1L HfSe$_2$/Mg(10$\bar{1}$0) / ML-r2SCAN+rVV10 / unrelaxed work of separation W$_{sep}$: 0.64 J m-2
1L InSe/NiSi$_2$(110) / ML-r2SCAN+rVV10 / unrelaxed work of separation W$_{sep}$: 0.33 J m-2
1L WS$_2$/NbN(100) / ML-r2SCAN+rVV10 / unrelaxed work of separation W$_{sep}$: 1.01 J m-2
1L PtS$_2$/Y(0001) / ML-r2SCAN+rVV10 / unrelaxed work of separation W$_{sep}$: 4.60 J m-2
1L MoS$_2$/ZrTe$_2$ / ML-r2SCAN+rVV10 / unrelaxed work of separation W$_{sep}$: 0.26 J m-2
1L GeS/ZrC(100) / ML-r2SCAN+rVV10 / unrelaxed work of separation W$_{sep}$: 1.03 J m-2
1L α-In$_2$Se$_3$ (octahedral In down)/NiSi$_2$(110) / ML-r2SCAN+rVV10 / unrelaxed work of separation W$_{sep}$: 0.71 J m-2
1L WSi$_2$N$_4$/TaSe$_2$ / ML-r2SCAN+rVV10 / unrelaxed work of separation W$_{sep}$: 0.31 J m-2
1L ZrS$_2$/Au(111) / ML-r2SCAN+rVV10 / unrelaxed work of separation W$_{sep}$: 0.62 J m-2
1L GaS/NbN(100) / ML-r2SCAN+rVV10 / unrelaxed work of separation W$_{sep}$: 1.12 J m-2
1L GeSe/ZrSiTe / ML-r2SCAN+rVV10 / unrelaxed work of separation W$_{sep}$: 0.33 J m-2
1L arsenene/Pd(100) / ML-r2SCAN+rVV10 / unrelaxed work of separation W$_{sep}$: 2.19 J m-2
1L MoTe$_2$/Zn(0001) / ML-r2SCAN+rVV10 / unrelaxed work of separation W$_{sep}$: 0.47 J m-2
monolayer MoSSe (S side down) on Cd(0001) / ML-r2SCAN+rVV10 / unrelaxed work of separation W$_{sep}$: 0.51 J m-2
monolayer ZrS2 on Ta2Se / ML-r2SCAN+rVV10 / unrelaxed work of separation W$_{sep}$: 0.43 J m-2
1L TiS$_3$/In(001) / ML-r2SCAN+rVV10 / unrelaxed work of separation W$_{sep}$: 0.47 J m-2
1L WSSe (Se side down)/graphite / ML-r2SCAN+rVV10 / unrelaxed work of separation W$_{sep}$: 0.33 J m-2
monolayer MoSSe (S side down) on Pb(110) / ML-r2SCAN+rVV10 / unrelaxed work of separation W$_{sep}$: 0.48 J m-2
1L MoSi$_2$N$_4$/As(01$\bar{1}$2) / ML-r2SCAN+rVV10 / unrelaxed work of separation W$_{sep}$: 0.32 J m-2
1L MoS$_2$/Cu(100) / ML-r2SCAN+rVV10 / unrelaxed work of separation W$_{sep}$: 1.12 J m-2
1L BiOI/TaN(100) / ML-r2SCAN+rVV10 / unrelaxed work of separation W$_{sep}$: 0.85 J m-2
monolayer WSSe (S side down) on Al(100) / ML-r2SCAN+rVV10 / unrelaxed work of separation W$_{sep}$: 0.39 J m-2
1L ZrS$_2$/Ga(010) / ML-r2SCAN+rVV10 / unrelaxed work of separation W$_{sep}$: 0.86 J m-2
monolayer PtS2 on Cu(110) / ML-r2SCAN+rVV10 / unrelaxed work of separation W$_{sep}$: 1.43 J m-2
monolayer ZrNCl on As(01-12) / ML-r2SCAN+rVV10 / unrelaxed work of separation W$_{sep}$: 0.27 J m-2
1L GeSe/Rh(111) / ML-r2SCAN+rVV10 / unrelaxed work of separation W$_{sep}$: 2.42 J m-2
1L SnO/HfTe$_2$ / ML-r2SCAN+rVV10 / unrelaxed work of separation W$_{sep}$: 0.20 J m-2
1L phosphorene/Sb(01$\bar{1}$2) / ML-r2SCAN+rVV10 / unrelaxed work of separation W$_{sep}$: 0.40 J m-2
1L phosphorene/WSi$_2$(110) / ML-r2SCAN+rVV10 / unrelaxed work of separation W$_{sep}$: 1.93 J m-2
1L α-In$_2$Se$_3$ (octahedral In down)/Ga(010) / ML-r2SCAN+rVV10 / unrelaxed work of separation W$_{sep}$: 1.82 J m-2
monolayer ZrS3 on Bi(0001) / ML-r2SCAN+rVV10 / unrelaxed work of separation W$_{sep}$: 0.31 J m-2
1L GeS/Pt(100) / ML-r2SCAN+rVV10 / unrelaxed work of separation W$_{sep}$: 3.13 J m-2